Surrogate-model predictions for known or invented materials (not calculations).

Within ML-r2SCAN meta-GGA, amorphous As91Y9 oxide (remark: a learned potential made the glass) is found to have a formation energy of -1.94 eV/atom.
Within ML-r2SCAN+D3, Ga₅Ge₂₇S₄₂Sb₂₆ glass (remark: a learned potential made the glass) is found to have a formation energy of -0.16 eV/atom.
amorphous Mg44Al29S27 oxide was studied in ML-r2SCAN meta-GGA (remark: a learned potential made the glass), where its formation energy equals -2.85 eV/atom.
Mg₀.₈₂Sc₀.₁₈O₁.₀₉ glass was studied in ML-r2SCAN meta-GGA (remark: a learned potential made the glass), where its formation energy equals -2.89 eV/atom.
Within ML-r2SCAN+D3, Se₆₃Si₃₇ glass (remark: a learned potential made the glass) is found to have a formation energy of -0.38 eV/atom.
Sb₃₀Se₂₆Si₈Te₃₆ glass was studied in ML-r2SCAN+D3 (remark: a learned potential made the glass), where its formation energy equals -0.11 eV/atom.
Within ML-r2SCAN+D3, As₁₁Sb₁₂Te₇₇ glass (remark: a learned potential made the glass) is found to have a formation energy of 0.08 eV/atom.
SiMgOxNy glass (Si:Mg = 69:31, O:N = 90:10) was studied in ML-r2SCAN meta-GGA (remark: a learned potential made the glass), where its formation energy equals -2.70 eV/atom.
SiScOxNy glass (Si:Sc = 78:22, O:N = 70:30) was studied in ML-r2SCAN meta-GGA (remark: a learned potential made the glass), where its formation energy equals -2.44 eV/atom.
amorphous Y57Si38Ti5 oxynitride with 12% N was studied in ML-r2SCAN meta-GGA (remark: a learned potential made the glass), where its formation energy equals -3.21 eV/atom.
Within ML-r2SCAN meta-GGA, TaTeSrOxNy glass (Ta:Te:Sr = 51:32:17, O:N = 85:15) (remark: a learned potential made the glass) is found to have a formation energy of -2.30 eV/atom.
Within ML-r2SCAN+D3, amorphous Ge29S11Se50Te10 (remark: a learned potential made the glass) is found to have a formation energy of -0.15 eV/atom.
Se₅₉Si₂₈Te₁₃ glass was studied in ML-r2SCAN+D3 (remark: a learned potential made the glass), where its formation energy equals -0.30 eV/atom.
amorphous As71Sr18Al11 oxide was studied in ML-r2SCAN meta-GGA (remark: a learned potential made the glass), where its formation energy equals -2.22 eV/atom.
Within ML-r2SCAN meta-GGA, AlSiOxNy glass (Al:Si = 61:39, O:N = 66:34) (remark: a learned potential made the glass) is found to have a formation energy of -2.33 eV/atom.
Al₀.₆₈Ta₀.₂₂Si₀.₁O₁.₇₇ glass was studied in ML-r2SCAN meta-GGA (remark: a learned potential made the glass), where its formation energy equals -3.06 eV/atom.
Within ML-r2SCAN meta-GGA, amorphous Si54La46 oxynitride with 20% N (remark: a learned potential made the glass) is found to have a formation energy of -2.93 eV/atom.
Al₂₀Y₁₀.₈Si₇.₇O₆₁.₅ glass was studied in ML-r2SCAN meta-GGA (remark: a learned potential made the glass), where its formation energy equals -3.29 eV/atom.
Within ML-r2SCAN+D3, As₂₃Ge₂₈Se₄₉ glass (remark: a learned potential made the glass) is found to have a formation energy of -0.08 eV/atom.
Within ML-r2SCAN+D3, Ge₃₀S₁₆Se₅Te₄₉ glass (remark: a learned potential made the glass) is found to have a formation energy of -0.03 eV/atom.
Within ML-r2SCAN meta-GGA, Si₂₈.₉Mg₃.₁Ti₂.₄O₆₅.₆ glass (remark: a learned potential made the glass) is found to have a formation energy of -2.92 eV/atom.
SiAlTiOxNy glass (Si:Al:Ti = 61:30:9, O:N = 78:22) was studied in ML-r2SCAN meta-GGA (remark: a learned potential made the glass), where its formation energy equals -2.51 eV/atom.
GeLaOxNy glass (Ge:La = 94:6, O:N = 63:37) was studied in ML-r2SCAN meta-GGA (remark: a learned potential made the glass), where its formation energy equals -1.56 eV/atom.
SiMgTiTaOxNy glass (Si:Mg:Ti:Ta = 76:13:6:5, O:N = 95:5) was studied in ML-r2SCAN meta-GGA (remark: a learned potential made the glass), where its formation energy equals -2.81 eV/atom.